Properties predicted by machine learning (not first-principles results)

We ran ML-r2SCAN with HSE06's shift on amorphous B68La32 oxide (remark: a learned potential made the glass; this method failed a lab check) and found that its estimated Tauc gap is 6.5 eV.

We ran ML-r²SCAN on CuSr₂TeO₆ in P4̄2m, #111 and found that its shear modulus is 54 GPa.

We ran ML-r²SCAN on Mo₃VTi₂ in P4/mmm, #123 and found that its formation energy is -0.1 eV/atom.

When Se vacancy (Va_Se) diffusion in VSbSe₄O₁₂ in P2₁/c, #14 (ion charge: 2, path: the easiest) is calculated with ML-r2SCAN on a learned potential's paths, the migration barrier is 1.7 eV.